Estimates for ideal, clean interfaces

tetragonal In (110)/orthorhombic Sr$_2$Si (010) interface
functional: estimated r²SCAN+rVV10
remark: this method failed a lab check: work of separation
W$_{sep}$: 1.3 J m⁻²

Fd-3m SrPd2(100) on Immm Li2PdO2(001)
functional: estimated r²SCAN+rVV10
remark: this method failed a lab check: work of separation
W$_{sep}$: 1.1 J m⁻²

rhombohedral PdCoO$_2$ (01$\bar{1}$2)/tetragonal TbVO$_4$ (100) interface
functional: estimated r²SCAN+rVV10
remark: this method failed a lab check: work of separation
W$_{sep}$: 1.15 J m⁻²

P63/mmc MoTe2(0001) on F-43m YPtSb(110)
functional: estimated r²SCAN+rVV10
W$_{sep}$: 0.63 J m⁻²

Ti(0001) on ReO3(110) (rhenium trioxide structure)
functional: estimated r²SCAN+rVV10
remark: this method has passed no lab check, and failed one on pairs that react
W$_{sep}$: 5.16 J m⁻²

tetragonal NbTe$_4$ (111)/cubic Pb (111) interface
functional: estimated r²SCAN+rVV10
W$_{sep}$: 0.72 J m⁻²

cubic FeCo (110)/tetragonal Sr$_2$TiO$_4$ (110) interface
functional: estimated r²SCAN+rVV10
remark: this method failed a lab check: work of separation
W$_{sep}$: 1.32 J m⁻²

cubic ZrC (100)/tetragonal TaO$_2$ (100) interface
functional: estimated r²SCAN+rVV10
W$_{sep}$: 1.59 J m⁻²

orthorhombic Y$_4$C$_5$ (100)/orthorhombic Bi$_2$O$_2$S (110) interface
functional: estimated r²SCAN+rVV10
remark: this method failed a lab check: work of separation
W$_{sep}$: 1.71 J m⁻²

Li (110)/Mo$_2$N (100) (anti-anatase structure) interface
functional: estimated r²SCAN+rVV10
remark: this method has passed no lab check, and failed one on pairs that react
W$_{sep}$: 2.32 J m⁻²

P63/mmc Ti2InN(0001) on P63mc GaN(0001)A
functional: estimated r²SCAN+rVV10
remark: this method failed a lab check: work of separation
W$_{sep}$: 4.87 J m⁻²

Ta (110)/Mo-terminated SrMoO$_3$ (001) (cubic perovskite structure) interface
functional: estimated r²SCAN+rVV10
remark: this method has passed no lab check, and failed one on pairs that react
W$_{sep}$: 3.68 J m⁻²

C2/m Pt3Si(10-1) on Pm-3m KMgF3(110)
functional: estimated r²SCAN+rVV10
remark: this method failed a lab check: work of separation
W$_{sep}$: 0.73 J m⁻²

tetragonal Fe$_2$B (101)/cubic CsF (110) interface
functional: estimated r²SCAN+rVV10
remark: this method failed a lab check: work of separation
W$_{sep}$: 0.57 J m⁻²

hexagonal Nb$_2$GaC (0001)/cubic V$_3$Ge (111) interface
functional: estimated r²SCAN+rVV10
W$_{sep}$: 4.26 J m⁻²

cubic Bi$_2$Ir$_2$O$_7$ (111)/cubic Nb$_3$Au (111) interface
functional: estimated r²SCAN+rVV10
W$_{sep}$: 4.5 J m⁻²

Y(0001) on Ti2N(101) (anti-rutile structure)
functional: estimated r²SCAN+rVV10
remark: this method has passed no lab check, and failed one on pairs that react
W$_{sep}$: 2.63 J m⁻²

hexagonal Nb$_5$N$_6$ (10$\bar{1}$2)/orthorhombic Cr$_3$C (010) interface
functional: estimated r²SCAN+rVV10
W$_{sep}$: 4.28 J m⁻²

Pm-3n V3Ge(111) on R-3m Pt3Te4(0001)
functional: estimated r²SCAN+rVV10
W$_{sep}$: 2.73 J m⁻²

P63mc MgTe(10-10) on C2/m Ga4GeO8(20-1)
functional: estimated r²SCAN+rVV10
W$_{sep}$: 0.84 J m⁻²

rhombohedral PtCoO$_2$ (01$\bar{1}$2)/tetragonal CuInS$_2$ (110) interface
functional: estimated r²SCAN+rVV10
remark: this method failed a lab check: work of separation
W$_{sep}$: 1.09 J m⁻²

P-3m1 Co2AlSi2(0001) on R3m InGaZnO4(11-20)
functional: estimated r²SCAN+rVV10
remark: this method failed a lab check: work of separation
W$_{sep}$: 1.74 J m⁻²

Fd-3m ZrW2(110) on Fm-3m Th(111)
functional: estimated r²SCAN+rVV10
W$_{sep}$: 3.53 J m⁻²

P4/mbm V3B2(201) on P3221 SiO2(01-11)
functional: estimated r²SCAN+rVV10
remark: this method failed a lab check: work of separation
W$_{sep}$: 2.37 J m⁻²